Mg₃ZnO₄ [Cm], Al-on-Mg substitution
functional: ML-DD-RSH-CAM
remark: further charges may be stable
donor level (+/0) above Ev: 6.3 eV

CdZnSe₂ [P4̄m2], In-on-Cd substitution
functional: ML-r2SCAN+rVV10 with HSE06 band edges
remark: further charges may be stable
donor level (+/0) above Ev: 1.8 eV

BiIrSe [P2₁3], Bi vacancy
functional: ML-HSE
remark: further charges may be stable
donor level (+/0) above Ev: 0.6 eV

yttrium tungstate [Pbcn], Y-on-W antisite
functional: ML-r2SCAN with HSE06 band edges
remark: further charges may be stable
donor level (+/0) above Ev: 2.3 eV